A fitted model's guesses for known or invented materials (not calculations).

Formula  Theory  Remark  Elastic modulus (E) [GPa]
non-crystalline niobium hafnium zirconium titanium oxide (Nb0.62Hf0.22Zr0.11Ti0.05O2.31)  ML-r²SCAN+rVV10  a learned potential made the glass  90
non-crystalline Te-Sn-Sb (33 at.% Sn and 18 at.% Sb, balance Te)  ML-r²SCAN+rVV10  a learned potential made the glass  24.9
non-crystalline IGZO (In:Zn:Ga = 53:27:20)  ML-r²SCAN+rVV10  a learned potential made the glass  105
non-crystalline yttrium scandium lanthanum zirconium oxide (Y0.53Sc0.25La0.13Zr0.09O1.545)  ML-r²SCAN+rVV10  a learned potential made the glass  114
non-crystalline Se-As-Si (37 at.% As and 10 at.% Si, balance Se)  ML-r²SCAN+rVV10  a learned potential made the glass  14.6
amorphous Hf63Zr23Mg14 oxide  ML-r²SCAN+rVV10  a learned potential made the glass  145
amorphous As26Sb21S29Se24  ML-r²SCAN+rVV10  a learned potential made the glass  17.8
non-crystalline H-Si-Y-C (25 at.% Si, 18 at.% Y and 10 at.% C, balance H, density 2.279 g/cm³)  ML-r²SCAN+rVV10  a learned potential made the glass  102
non-crystalline niobium tin oxide (Nb0.54Sn0.46O2.27)  ML-r²SCAN+rVV10  a learned potential made the glass  93
non-crystalline zirconium niobium strontium oxide (Zr0.5Nb0.31Sr0.19O1.965)  ML-r²SCAN+rVV10  a learned potential made the glass  96
non-crystalline Pb-W-O (cation ratio Pb:W = 84:16)  ML-r²SCAN+rVV10  a learned potential made the glass  29.6
non-crystalline Te-Ge-Se (29 at.% Ge and 17 at.% Se, balance Te)  ML-r²SCAN+rVV10  a learned potential made the glass  19.6